Surrogate-model predictions

{"formula": "polar orthorhombic hafnium oxide", "sg": "Pca2₁", "case": "diffusion of interstitial vanadium, +1 charge state", "xc": "ML-DFT-HSE06", "migration barrier [eV]": 2.43}
{"formula": "3C-SiC", "case": "first-neighbour pair formed by a single As atom replacing Si and the Se-on-C substitution", "xc": "estimated HSE06", "remark": "shallow levels aren't counted", "ε(+3/+2) referenced to the valence band edge [eV]": 1.57}